# Surrogate-model predictions (not first-principles results)

According to ML-r2SCAN meta-GGA, La19Al6GaGeO4 (space group R-3) has an ε″ (interband, 3 eV) of 8.9.

At the ML-r2SCAN meta-GGA level, WZr (space group #57) shows a D(EF) with spin-orbit interaction of 0.85 per eV per atom.

At the ML-r2SCAN meta-GGA level, MoRh4Ir (space group Cmmm) shows a C12 of 214 GPa.

According to ML-r2SCAN+U, Hf3Mn2N5 (space group #123) has an abs(P(EF)) of 0.3 %.